Surrogate-model predictions

According to ML-predicted DFT-HSE06, the (Au_Ge + P_Ge) complex in diamond-cubic germanium (Fd-3m) (remark: shallow levels aren't counted) has an ε(-1/0) − Ev of 0.44 eV. At the estimated DFT-HSE06 level, Se on Si's site next to interstitial F in 4H-SiC (P63mc) (remark: shallow levels aren't counted) shows an ε(-1/0) − Ev of 2.53 eV. According to ML-predicted DFT-HSE06, the (Cuᵢ + Oᵢ) complex in alpha-aluminium oxide (remark: shallow levels aren't counted) has an ε(0/+1) − Ev of 3.74 eV. According to estimated DFT-HSE06, the (B_Be + Ti_Be) complex in wurtzite beryllium monoxide (P6₃mc) (remark: shallow levels aren't counted) has an ε(+2/+3) − Ev of 3.2 eV. At the ML-predicted DFT-HSE06 level, the (C_N + Nb_Si) complex in β-trisilicon tetranitride (remark: shallow levels aren't counted) shows an ε(0/+1) − Ev of 0.72 eV. At the estimated DFT-HSE06 level, the (Ge_Ga + Zn_Ga) complex in β-gallia (remark: shallow levels aren't counted) shows an ε(+1/+2) − Ev of 0.33 eV. According to estimated DFT-HSE06, Ta on Ga's site next to interstitial Cl in zinc-blende GaSb (F-43m) (remark: shallow levels aren't counted) has an ε(0/+1) − Ev of 0.4 eV. According to ML-estimated DFT-HSE06, the (Sb_Sn + Nᵢ) complex in rutile tin(IV) oxide (P4₂/mnm) (remark: shallow levels aren't counted) has an ε(+3/+4) − Ev of 0.27 eV.